Calculated results with some random noise added

Compound  Symmetry  System  Method  Remark  Result
θ-Al$_2$O$_3$  C2/m, no. 12  migration of the He interstitial, charge state 0  approximate HSE06  -  migration barrier E$_m$ in the [0 1 0] direction 0.58 eV
MgO  -  migration of the H interstitial, charge state -1  approximate r2SCAN  -  3D migration energy barrier E$_m$ 0.65 eV
orthorhombic Si$_2$N$_2$O  Cmc2$_1$, no. 36  nearest-neighbor V$_\text{N}$–Al$_\text{Si}$ pair  approximate HSE06  Al_Si–v_N can rearrange into a lower defect  (-/2-) level relative to the valence band maximum 4.68 eV
h-BN  P6$_3$/mmc, no. 194  nearest-neighbor N$_\text{B}$–Al$_\text{B}$ pair  approximate HSE06  some electrons of Al_B–N_B(-2) may be the host's own; the host may rearrange around Al_B–N_B(-2); some electrons of Al_B(-2) may be the host's own  E$_b$ (Al$_\text{B}$ (q = -2) + N$_\text{B}$ (q = 0) -> (Al$_\text{B}$–N$_\text{B}$) (q = -2), positive = bound) 1.15 eV
β-Si3N4  P63/m  C on Si's site next to interstitial O  approximate HSE06  C_Si–O_i(-4) can rearrange into a lower defect; some electrons of C_Si–O_i(-4) may be the host's own; C_Si–O_i(-4) may not be converged; C_Si–O_i can rearrange into a lower defect  (2-/4-) level's depth below the conduction band minimum 0.24 eV
Si  -  As–vacancy pair moving on the Si sublattice, charge state -1, unpaired electrons: 2  approximate r2SCAN  If the spin changes on the way, to 0 unpaired electrons, the barrier in r2SCAN could be as low as 1.15 eV; If the spin changes on the way, to 0 unpaired electrons, the barrier in HSE06 could be as low as 1.19 eV  3D migration energy barrier E$_m$ 1.7 eV
monoclinic HfO$_2$  P2$_1$/c, no. 14  nearest-neighbor Li$_\text{i}$–Zr$_\text{Hf}$ pair  approximate HSE06  some electrons of Zr_Hf–Li_i(0) may be the host's own; some electrons of Zr_Hf–Li_i(-1) may be the host's own  (0/-) level's depth below the conduction band minimum 0.53 eV
fluorite-type CaF$_2$  Fm-3m, no. 225  migration of the Ge interstitial, charge state 0  approximate HSE06  -  3D migration energy barrier E$_m$ 0.52 eV
ZnSe  -  Al–vacancy pair moving on the Zn sublattice, charge state -1  approximate r2SCAN  -  3D migration energy barrier E$_m$ 1.38 eV
CdTe  -  nearest-neighbor V$_\text{Cd}$–I$_\text{Te}$ pair  approximate HSE06  -  E$_b$ (I$_\text{Te}$ (q = +1) + V$_\text{Cd}$ (q = 0) -> (I$_\text{Te}$–V$_\text{Cd}$) (q = +1), positive = bound) 0.8 eV
monoclinic HfZrO$_4$  Pc, no. 7  nearest-neighbor V$_\text{Zr}$–W$_\text{Hf}$ pair, ordered alloy  approximate HSE06  some electrons of W_Hf–v_Zr(-7) may be the host's own; W_Hf–v_Zr(-7) may not be converged; some electrons of W_Hf(-3) may be the host's own; v_Zr can rearrange into a lower defect; a level of W_Hf–v_Zr may be missing  E$_b$ (W$_\text{Hf}$ (q = -3) + V$_\text{Zr}$ (q = -4) -> (W$_\text{Hf}$–V$_\text{Zr}$) (q = -7), positive = bound) -1.51 eV
diamond-cubic Ge  Fd-3m  Sb on Ge's site next to a vacancy of Ge  approximate HSE06  -  (-/2-) level relative to the valence band maximum 0.59 eV
β-Ga$_2$O$_3$  C2/m, no. 12  migration of the Sn interstitial, charge state +2  approximate r2SCAN  -  migration barrier E$_m$ in the [0 1 0] direction 1.04 eV
wurtzite AlN  P63mc  Be on Al's site next to Y on Al's site  approximate HSE06  -  E$_b$ (Be$_\text{Al}$ (q = 0) + Y$_\text{Al}$ (q = 0) -> (Be$_\text{Al}$–Y$_\text{Al}$) (q = 0), positive = bound) 0.5 eV
4H-SiC  -  nearest-neighbor Sc$_\text{Si}$–Al$_\text{Si}$ pair  approximate HSE06  -  E$_b$ (Al$_\text{Si}$ (q = -1) + Sc$_\text{Si}$ (q = 0) -> (Al$_\text{Si}$–Sc$_\text{Si}$) (q = -1), positive = bound) -0.04 eV
alpha-quartz SiO$_2$  P3$_2$21, no. 154  nearest-neighbor Li$_\text{i}$–Zr$_\text{Si}$ pair  approximate HSE06  -  E$_b$ (E$_F$ at the VBM, positive = bound) -0.18 eV
wurtzite GaN  P63mc  C on Ga's site next to interstitial F  approximate HSE06  C_Ga–F_i can rearrange into a lower defect  (+/0) level relative to the valence band maximum 0.76 eV
rutile GeO$_2$  P4$_2$/mnm, no. 136  migration of the Na interstitial, charge state +1  approximate r2SCAN  -  migration barrier E$_m$ in the [0 0 1] direction 0.47 eV
bixbyite In$_2$O$_3$  Ia-3, no. 206  nearest-neighbor H$_\text{i}$–F$_\text{i}$ pair  approximate HSE06  F_i can rearrange into a lower defect  E$_b$ (neutral pair from neutral constituents, positive = bound) 2.32 eV
GaP  -  nearest-neighbor V$_\text{Ga}$–Zn$_\text{Ga}$ pair  approximate HSE06  Zn_Ga–v_Ga(0) can rearrange into a lower defect; the host may rearrange around Zn_Ga–v_Ga(0); Zn_Ga–v_Ga can rearrange into a lower defect; v_Ga can rearrange into a lower defect  E$_b$ (Zn$_\text{Ga}$ (q = -1) + V$_\text{Ga}$ (q = 0) + h⁺ -> (Zn$_\text{Ga}$–V$_\text{Ga}$) (q = 0), positive = bound) 0.41 eV
monoclinic ZrO$_2$  P2$_1$/c, no. 14  nearest-neighbor V$_\text{O}$–Ti$_\text{Zr}$ pair  approximate HSE06  -  E$_b$ (neutral pair from neutral constituents, positive = bound) 0.73 eV
zinc-blende GaAs  F-43m  B on Ga's site next to Ga on As's site  approximate HSE06  B_Ga–Ga_As can rearrange into a lower defect  E$_b$ (B$_\text{Ga}$ (q = 0) + Ga$_\text{As}$ (q = -1) -> (B$_\text{Ga}$–Ga$_\text{As}$) (q = -1), positive = bound) 0.4 eV
zinc-blende BAs  -  nearest-neighbor Be$_\text{B}$–Be$_\text{B}$ pair  approximate HSE06  -  E$_b$ (Be$_\text{B}$ (q = -1) + Be$_\text{B}$ (q = -1) + 2 h⁺ -> (Be$_\text{B}$–Be$_\text{B}$) (q = 0), positive = bound) 0.16 eV
Nb  Im-3m  F migration by the interstitial mechanism, bcc  approximate r2SCAN  -  3D migration energy barrier E$_m$ 0.07 eV